Machine-learning estimates, not calculations

## Bi$_2$Te$_3$ (0001) [R$\bar{3}$m]/Cu$_2$SiS$_3$ (010) [Cc] junction
ML-predicted r2SCAN+rVV10 results
ideal work of separation: 0.26 J m⁻²

## VNi$_3$ (101) [I4/mmm]/TaIrTe$_4$ (001) [Pmn2$_1$] junction
ML-predicted r2SCAN+rVV10 results
ideal work of separation: 1.97 J m⁻²

## Au (100) [Fm$\bar{3}$m]/BaO$_2$ (110) [I4/mmm] junction
ML-predicted r2SCAN+rVV10 results
remark: this method failed a lab check: work of separation
ideal work of separation: 0.76 J m⁻²

## CaCd$_2$P$_2$ (10$\bar{1}$1) [P$\bar{3}$m1]/Sr$_2$Sn (001) [Pnma] junction
ML-predicted r2SCAN+rVV10 results
ideal work of separation: 0.92 J m⁻²

## Pm-3m ScRh3(111) on P-3m1 SrZn2As2(0001)
ML-predicted r2SCAN+rVV10 results
remark: this method failed a lab check: work of separation
ideal work of separation: 2.3 J m⁻²

## CdF$_2$ (111) [Fm$\bar{3}$m]/Bi$_4$O$_7$ (010) [P$\bar{1}$] junction
ML-predicted r2SCAN+rVV10 results
ideal work of separation: 0.61 J m⁻²

## BaAg$_2$ (112) [Imma]/Ag (100) [Fm$\bar{3}$m] junction
ML-predicted r2SCAN+rVV10 results
ideal work of separation: 1.67 J m⁻²

## Ta (110) [Im$\bar{3}$m]/SrCaSi (001) [Pnma] junction
ML-predicted r2SCAN+rVV10 results
remark: this method failed a lab check: work of separation
ideal work of separation: 2.02 J m⁻²